Properties predicted by machine learning for known or invented materials (not calculations).

| Crystal | Space group | Case | Method | Remark | E(0/-) - E_VBM [eV] |
|---|---|---|---|---|---|
| AlOCl (aluminum oxychloride) | P4/nmm, #129 | aluminum-site magnesium (Mg_Al) | ML-r²SCAN+rVV10 with HSE06 band edges | further charges may be stable | 1.75 |
| Ba3Sb2O | Pbam | N on O's site | ML-DFT-HSE06 | further charges may be stable | 0.42 |
| Ba4Nb2O9 | P63/m | Ti on Nb's site | ML-r²SCAN with HSE06 band edges | further charges may be stable | 1.38 |
| MoS₂Cl₂ | P1̄, #2 | chlorine vacancy (V_Cl) | ML-r²SCAN+rVV10 with HSE06 band edges | further charges may be stable | 1.52 |
| BaP3 | C2/m | Cu on P's site | ML-r²SCAN+rVV10 with HSE06 band edges | further charges may be stable | 0.69 |
| Ba2ZnGe2O7 | P-421m | Li on Zn's site | ML-DD-RSH-CAM | further charges may be stable | 2.61 |
| AuAlS₂ | P4̄m2, #115 | sulfur vacancy (V_S) | ML-r²SCAN with HSE06 band edges | further charges may be stable | 1.16 |
| SnTe (tin telluride) | Pnma, #62 | tin-site manganese (Mn_Sn) | ML-DD-RSH-CAM | further charges may be stable | 0.42 |